Estimates for ideal, clean interfaces

* cubic LaBi (100) on a cubic RuSi (100) substrate: estimated r²SCAN+rVV10 (remark: this method failed a lab check: work of separation) separation work 2.23 J m⁻²